Estimates, from a fitted model

For each compound: ML-estimated bulk modulus K [GPa]; ML-estimated mean atomic volume [Å³/atom]; ML-estimated formation enthalpy [eV/atom]
Ta<sub>0.3102</sub>Pt<sub>0.0198</sub>Fe<sub>0.45</sub>Al<sub>0.22</sub> intermetallic 208 13.73 -0.32
TiGa<sub>0.891</sub>La<sub>0.009</sub> intermetallic 120 16.20 -0.47
SrDy2PdO5 147 13.35 -3.04
Na6CdF8 45.5 13.14 -2.84
HoRu₀.₁₅V₀.₈₅O₄ 143 13.21 -3.07
CaSe<sub>2</sub>SrTe<sub>2</sub> 41.2 29.4 -1.42
scandium zirconium fluoride Sc<sub>0.47</sub>Zr<sub>0.53</sub>F<sub>3.4</sub> 60 15.18 -4.12
CoO<sub>6</sub>TeTi 162 11.00 -1.93
Bi<sub>3</sub>P<sub>7</sub>S<sub>22</sub>Sr<sub>6</sub>Te<sub>3</sub> 31.7 25.4 -0.95
FeHNi<sub>2</sub> 173 8.96 -0.09
zinc iron selenide Zn<sub>0.9</sub>Fe<sub>0.1</sub>Se 62 22.7 -0.80
Cd<sub>3</sub>In<sub>3</sub>P<sub>3</sub>Sb<sub>2</sub> 55 26.6 -0.17
Cs<sub>3</sub>AsS<sub>4</sub> (cesium tetrathioarsenate) 15.8 35.2 -1.10
Ba5V3O12(O2) 68 15.89 -3.04
hexagonal CeTlCd intermetallic (No. 189) 57 27.1 -0.42
zinc magnesium copper oxide Zn<sub>0.172</sub>Mg<sub>0.043</sub>Cu<sub>0.762</sub>O 126 10.83 -1.01
Cl<sub>3</sub>LaO<sub>12</sub> 38.2 13.71 -0.70
Re3O (P-6m2) 350 12.73 -0.36
magnesium tantalum gallium oxide MgTaGaO<sub>5</sub> 145 11.89 -2.84
K2Mn3H8O9F13 19.2 11.63 -1.58
lithium gadolinium europium oxide LiGdEu<sub>4</sub>O<sub>8</sub> 125 13.80 -3.34
B<sub>2</sub>HO<sub>5</sub>Y 119 9.38 -2.84
Co1.02Te0.66Se0.34 68 17.51 -0.24
TaFe4Sb12 97 21.4 -0.12